A machine-learned model estimated all of the following values to approximate the stated functional; they are not calculations or measurements. Some random noise has been added.

If ML-estimated HSE06 is used for the H_Si–Be_Si complex in diamond cubic Si (Fd3̄m), the resulting complex binding energy (energy cost of separating the pair) for neutral pair from neutral constituents is 1.4 eV.
The table lists the ML-estimated HSE06 binding energy for neutral defects (energy cost of separating the pair) for Au_Si–Be_Si in Si-I as about 0.99 eV.
Next is a single Ga3V defect in Si (silicon) with interstitial N attached, where ML-estimated HSE06 puts the neutral-interstitial binding energy at about 4.2 eV.
The ML-estimated HSE06 data give the binding energy (positive = bound) for neutral defects for N on Si's site next to interstitial Mo in diamond cubic Si (Fd-3m) as 1.7 eV.
According to ML-estimated HSE06, the association energy for neutral pair from neutral constituents (isolated defects minus complex) for a Cr–Co defect pair (Crᵢ–Coᵢ) in Si-I equals about 1.23 eV.
If ML-estimated HSE06 is used for an extra Mn atom between lattice sites bound to a vacancy whose nearest neighbours include one Sn in Si-I (remark: all defects neutral), the resulting binding energy of the added interstitial is about 2.7 eV.
In ML-estimated HSE06, the overall cluster binding energy (all species neutral, positive when more stable than the fully separated parts) associated with a dopant-vacancy complex of composition SeMg3V in α-germanium is 5.2 eV.
